orthorhombic MgZn9CoNi3 in Pmc21, No. 26 by ML-r²SCAN → maximum plasma frequency 4.61 eV
orthorhombic Ta6GaSi2 in Immm, No. 71 by ML-r²SCAN → maximum plasma frequency 3.11 eV
tetragonal Ba2Pt3AuGa4 in P-4m2, No. 115 by ML-r²SCAN → maximum plasma frequency 4.69 eV
triclinic Cr3Zn6Rh2 in P-1, No. 2 by ML-r²SCAN → maximum plasma frequency 2.77 eV
orthorhombic LaAgRu3 in Cmcm, No. 63 by ML-r²SCAN → maximum plasma frequency 4.42 eV
orthorhombic Ni3BiSb2 in Cmcm, No. 63 by ML-r²SCAN → maximum plasma frequency 5.54 eV
V2Ni9Al in P4/mmm by ML-r²SCAN → maximum plasma frequency 2.49 eV
orthorhombic Sc6CuPd5 in Cmmm, No. 65 by ML-r²SCAN → maximum plasma frequency 5.75 eV
orthorhombic ScMg2Rh5 in Pbam, No. 55 by ML-r²SCAN → maximum plasma frequency 3.93 eV
orthorhombic NdCuAu in Pnma, No. 62 by ML-r²SCAN → maximum plasma frequency 4.14 eV
trigonal PrLu2Co6 in P-3m1, No. 164 by ML-r2SCAN+rVV10 → maximum plasma frequency 2.99 eV
Y3Mg2B9 in Immm by ML-r²SCAN → maximum plasma frequency 4.32 eV
tetragonal CoNi2Ir4Ru4 in I4/mmm, No. 139 by ML-r²SCAN → maximum plasma frequency 5.63 eV
Sc5Ti2Si3 in P-1 by ML-r²SCAN → maximum plasma frequency 1.57 eV
Ca2Pd3Ga4 in Cmce by ML-r²SCAN → maximum plasma frequency 4.50 eV
tetragonal PbSSe in P4/nmm, No. 129 by ML-r²SCAN → maximum plasma frequency 2.26 eV
hexagonal VZn3Fe4Co2Hg2 in P63/mmc, No. 194 by ML-r²SCAN → maximum plasma frequency 4.46 eV
CaAl2Zn9 in P-4m2 by ML-r²SCAN → maximum plasma frequency 5.80 eV
orthorhombic Ca3La4ZrBiO12 in Amm2, No. 38 by ML-r²SCAN → maximum plasma frequency 2.33 eV
orthorhombic Zr3Ga5Zn6 in Pmmn, No. 59 by ML-r²SCAN → maximum plasma frequency 3.93 eV
orthorhombic Mn2CoGa3 in Fmmm, No. 69 by ML-r²SCAN → maximum plasma frequency 3.56 eV
tetragonal Sc4Mg5Zr4 in I4/m, No. 87 by ML-r²SCAN → maximum plasma frequency 2.62 eV
Ca4Al12CuNi7 in P-42m by ML-r²SCAN → maximum plasma frequency 5.25 eV
triclinic Si2Ni5Pt3Rh2 in P-1, No. 2 by ML-r²SCAN → maximum plasma frequency 3.70 eV
monoclinic Ba6Zr3Ta2In3Pd2 in P21/m, No. 11 by ML-r²SCAN → maximum plasma frequency 2.28 eV
orthorhombic Ba2ScCuZn2 in Ibam, No. 72 by ML-r²SCAN → maximum plasma frequency 2.89 eV
hexagonal SrIr6As4 in P-6m2, No. 187 by ML-r²SCAN → maximum plasma frequency 3.24 eV
trigonal TmHf9Al6Co15Pt in P3m1, No. 156 by ML-r²SCAN → maximum plasma frequency 2.06 eV
orthorhombic CuAu6Zn5 in Cmmm, No. 65 by ML-r²SCAN → maximum plasma frequency 8.79 eV
Rh7Sn3 in C2/m by ML-r²SCAN → maximum plasma frequency 3.07 eV
Nb12AlSn3 in Pmmm by ML-r²SCAN → maximum plasma frequency 3.17 eV
orthorhombic Y2MnGe3 in Amm2, No. 38 by ML-r²SCAN → maximum plasma frequency 3.18 eV